Surrogate-model predictions

| compound | functional | remark | work of separation [J/m²] |
|---|---|---|---|
| CoSi(111) grown on MgB₂(10-10) | ML-predicted r²SCAN+rVV10 | - | 4.3 |
| CoAl(110) coating on LiGaO₂(100) | ML-predicted r²SCAN+rVV10 | this method failed a lab check: a work of adhesion's change between two substrates | 2 |
| TbMg(100) grown on ZnFe₂O₄(100) | ML-predicted r²SCAN+rVV10 | this method failed a lab check: work of separation | 4.5 |
| W(110) coating on BaO-terminated BaSnO₃(001) | ML-predicted r²SCAN+rVV10 | this method failed a lab check: a work of adhesion's change between two substrates | 1.2 |
| Sc₃InN(110) grown on MgI₂(0001) | ML-predicted r²SCAN+rVV10 | this method failed a lab check: work of separation | 0.5 |
| LaMg₂(111) grown on NdCd(111) | ML-predicted r²SCAN+rVV10 | - | 1.8 |
| TaO₂(100) grown on AgGaTe₂(101) | ML-predicted r²SCAN+rVV10 | this method failed a lab check: work of separation | 0.4 |
| Tc(10-11) grown on AlInP₂(100) [zincblende (110)] | ML-predicted r²SCAN+rVV10 | this method failed a lab check: work of separation | 3.2 |
| P63/mmc Ho(0001) on P4/nmm PaAs2(001) | ML-predicted r²SCAN+rVV10 | - | 2.6 |
| Ni₃N(10-11) grown on Y₂BiO₂(101) | ML-predicted r²SCAN+rVV10 | - | 2.4 |
| WTe₂(001) grown on CsAgO(110) | ML-predicted r²SCAN+rVV10 | this method failed a lab check: work of separation | 0.4 |
| I4/mcm Hf2Si(001) on I4/mcm RbN3(001) | ML-predicted r²SCAN+rVV10 | this method failed a lab check: work of separation | 3.5 |
| YOF(0001) grown on CaHBr(001) | ML-predicted r²SCAN+rVV10 | - | 0.2 |
| In(101) grown on Th₃N₄(01-15) | ML-predicted r²SCAN+rVV10 | this method failed a lab check: work of separation | 0.9 |
| PrH₂(111) grown on Nb₅B₆(010) | ML-predicted r²SCAN+rVV10 | - | 2.7 |
| P63/mcm Sc5Si3(10-10) on P-3m1 Ta2C(01-11) | ML-predicted r²SCAN+rVV10 | - | 3.1 |
| TaN(10-11) [P-62m] grown on SrSn(010) | ML-predicted r²SCAN+rVV10 | - | 1.4 |
| P63/mmc AuSn(10-11) on Pm-3m LaPd3(100) | ML-predicted r²SCAN+rVV10 | - | 2.6 |
| Fd-3m ZrMo2(110) on P63/mmc V2AlC(0001) | ML-predicted r²SCAN+rVV10 | - | 4.5 |
| HfTe₂(0001) grown on AlInN₂(110) [wurtzite (10-10)] | ML-predicted r²SCAN+rVV10 | this method failed a lab check: work of separation | 0.5 |
| Ibam V6Si5(011) on Pbcn W2C(101) | ML-predicted r²SCAN+rVV10 | - | 4.8 |
| Pt₃Sn(111) coating on LiYF₄(101) | ML-predicted r²SCAN+rVV10 | this method failed a lab check: a work of adhesion's change between two substrates | 0.5 |
| ErMg(111) grown on WB₂(0001) | ML-predicted r²SCAN+rVV10 | - | 4.3 |
| SiTe₂(01-11) grown on MoSi₂(101) | ML-predicted r²SCAN+rVV10 | - | 1.6 |
| I4/mmm VNi3(101) on Fm-3m PtIn2(111) | ML-predicted r²SCAN+rVV10 | - | 3.2 |
| hexagonal Si₃N₄(10-10) grown on Bi₂Se₃O₁₀(110) | ML-predicted r²SCAN+rVV10 | - | 1.2 |
| Zr(10-11) grown on WP₂(111) | ML-predicted r²SCAN+rVV10 | - | 4.3 |
| Cr₅B₃(101) grown on Ta₄AlC₃(0001) | ML-predicted r²SCAN+rVV10 | - | 5.6 |
| Ta(110) grown on LuRh₂(111) | ML-predicted r²SCAN+rVV10 | - | 5.2 |
| F-43m AlSb(110) on Pmna PdP2O6(010) | ML-predicted r²SCAN+rVV10 | - | 0.8 |
| ZrPtGe(100) grown on Cu(100) | ML-predicted r²SCAN+rVV10 | - | 3.2 |
| Sb₂Te(0001) grown on GaS(0001) | ML-predicted r²SCAN+rVV10 | this method failed a lab check: work of separation | 0.2 |